Estimated by a model fitted to DFT

## Ge, (B$_{\mathrm{Ge}}$ + Pt$_{\mathrm{Ge}}$) complex
ML-DFT-HSE06 results
binding energy (positive if they attract) (B_Ge(-1) + Pt_Ge(+1) → B_Ge–Pt_Ge(0)): 0.2 eV

## low quartz (SiO$_{2}$), (Be$_{\mathrm{i}}$ + F$_{\mathrm{i}}$) complex
ML-predicted DFT-HSE06 results
binding energy (positive if they attract) (Fermi level at the conduction band's bottom): 0.5 eV

## alpha-Al$_{2}$O$_{3}$ [R-3c], (Ca$_{\mathrm{Al}}$ + Fe$_{\mathrm{Al}}$) complex
estimated DFT-HSE06 results
binding energy (positive if they attract) (Fermi level at the conduction band's bottom): -0.65 eV

## GaN, (Cl$_{\mathrm{N}}$ + Zn$_{\mathrm{Ga}}$) complex
ML-DFT-HSE06 results
binding energy (positive if they attract) (Cl_N(+2) + Zn_Ga(-1) → Cl_N–Zn_Ga(+1)): 1.54 eV

## β-Ga$_{2}$O$_{3}$, (Ca$_{\mathrm{Ga}}$ + Be$_{\mathrm{i}}$) complex
surrogate DFT-HSE06 results
binding energy (positive if they attract) (Fermi level at the host's own trapped hole's level): 0.39 eV

## 4H-SiC [P63mc], Ag on C's site next to Mg on C's site
ML-DFT-HSE06 results
binding energy (positive if they attract) (Ag_C(0) + Mg_C(-1) → Ag_C–Mg_C(-1)): 1.95 eV

## Si, (Te$_{\mathrm{Si}}$ + Fe$_{\mathrm{i}}$) complex
surrogate DFT-HSE06 results
binding energy (positive if they attract) (Te_Si(+2) + Fe_i(0) → Te_Si–Fe_i(+2)): 0.13 eV

## GaP, (Se$_{\mathrm{P}}$ + Co$_{\mathrm{i}}$) complex
ML-DFT-HSE06 results
binding energy (positive if they attract) (Fermi level at the valence band's top): -0.43 eV

## AlN, (Li$_{\mathrm{Al}}$ + P$_{\mathrm{N}}$) complex
ML-estimated DFT-HSE06 results
binding energy (positive if they attract) (between neutral defects): 2.47 eV

## zincblende zinc sulfide, pair made of B replacing Zn and C replacing S
ML-estimated DFT-HSE06 results
binding energy (positive if they attract) (B_Zn(+1) + C_S(0) → B_Zn–C_S(+1)): 0.53 eV

## BN [F-43m], Al on B's site next to interstitial Mn
ML-estimated DFT-HSE06 results
binding energy (positive if they attract) (between neutral defects): 0.48 eV

## monoclinic HfO$_{2}$, (Hf$_{\mathrm{O}}$ + In$_{\mathrm{Hf}}$) complex
ML-DFT-HSE06 results
binding energy (positive if they attract) (Hf_O(-2) + In_Hf(-1) → Hf_O–In_Hf(-3)): 0.89 eV